Estimates for ideal, clean interfaces

## hexagonal Ti(101̄1) deposited on rutile IrO₂(101)
ML-predicted r²SCAN+rVV10 results
W_sep: 6.7 J/m^2

## Pm-3m HfIr3(100) on Pca21 PtGeSe(010)
ML-predicted r²SCAN+rVV10 results
remark: this method failed a lab check: work of separation
W_sep: 2.71 J/m^2

## film of Al(001) on CoSi₂(110)
ML-predicted r²SCAN+rVV10 results
remark: this method has passed no lab check, and failed one on pairs that react
W_sep: 2.72 J/m^2

## cubic CoSi₂(111) deposited on enargite-type Cu₃PSe₄(010)
ML-predicted r²SCAN+rVV10 results
remark: this method failed a lab check: work of separation
W_sep: 1.41 J/m^2

## orthorhombic FeB(001) deposited on cubic Ir(111)
ML-predicted r²SCAN+rVV10 results
W_sep: 4.59 J/m^2

## cubic YPt₃(110) deposited on fcc Pd(110)
ML-predicted r²SCAN+rVV10 results
W_sep: 3.67 J/m^2

## cubic CoAl(111) deposited on monoclinic Nb₂Se(001)
ML-predicted r²SCAN+rVV10 results
W_sep: 2.5 J/m^2

## film of Sr(111) on Y-terminated YB₂(0001)
ML-predicted r²SCAN+rVV10 results
remark: this method has passed no lab check, and failed one on pairs that react
W_sep: 1.1 J/m^2

## delafossite PtCoO₂(0001) deposited on hexagonal NbN(101̄0)
ML-predicted r²SCAN+rVV10 results
W_sep: 4.39 J/m^2

## tetragonal CdZnTe₂(100) [zincblende (110)] deposited on orthorhombic Ba₅Sb₄(201)
ML-predicted r²SCAN+rVV10 results
W_sep: 0.92 J/m^2

## I4/m Ti4O5(101) on Cmcm Ta3N5(001)
ML-predicted r²SCAN+rVV10 results
remark: this method failed a lab check: work of separation
W_sep: 3.19 J/m^2

## L12 VIr₃(100) deposited on tetragonal HfO₂(100)
ML-predicted r²SCAN+rVV10 results
remark: this method failed a lab check: work of separation
W_sep: 2.41 J/m^2

## L10 NbIr(101) deposited on orthorhombic CaAg(010)
ML-predicted r²SCAN+rVV10 results
W_sep: 2.37 J/m^2

## P63/mmc Sc2O2S(0001) on R-3m KTbS2(10-14)
ML-predicted r²SCAN+rVV10 results
W_sep: 0.46 J/m^2

## R-3m PdCoO2(01-12) on I4/mmm La2BiO2(101)
ML-predicted r²SCAN+rVV10 results
W_sep: 1.55 J/m^2

## tetragonal Zr₂Si(001) deposited on monoclinic ZrO₂(111̄)
ML-predicted r²SCAN+rVV10 results
remark: this method failed a lab check: work of separation
W_sep: 2.48 J/m^2